Neural-network predictions for known or invented materials.

Sc4Ni3Sb8 (P-4m2) / ML-r2SCAN+rVV10 / formation energy -0.63 eV/atom
Ti3Pt5 on InAs(001) / ML-DFT-r2SCAN / interface energy 0.94 J/m²
La-Sc-In-Au compound La8Sc13In4Au10 (C2/m) / ML-DFT-r2SCAN / plasma frequency 1.62 eV
Ba3YGe3Sb6Pd2 (C2/c) / ML-DFT-r2SCAN / bulk modulus 53 GPa
copper hafnium oxide (Cu4HfO4) (P-1) / ML-DFT-r2SCAN / hole mass 4.1 m_e
Ca6Al3Te7Pt12 (R3m) / ML-r2SCAN+rVV10 / plasma frequency 2.32 eV
amorphous MgO–SiO2–SnO2 (41 mol% MgO, 33 mol% SiO2, 26 mol% SnO2) / ML-r2SCAN+rVV10 (remark: a learned potential made the glass) / density 3.98 g/cm³
La-Ag-Zn compound La6AgZn3 (P2_1/m) / ML-DFT-r2SCAN / predicted band gap 0.00 eV
CaB2C2 (I4/mcm) / ML-HSE06+D3 / predicted band gap 0.94 eV
La4N3H (R-3m) / ML-DFT-r2SCAN / predicted band gap 0.00 eV
In0.0625Ga0.9375P/AlAs0.25Sb0.75 heterojunction (substrate: ZnS(110)) / ML-HSE06 + SOC (remark: this method failed a lab check) / electron barrier from the first layer into the second -0.71 eV
strontium magnesium palladium arsenide (Sr2MgPd3As4) (P-4m2) / ML-DFT-r2SCAN / plasma energy in r2SCAN 3.50 eV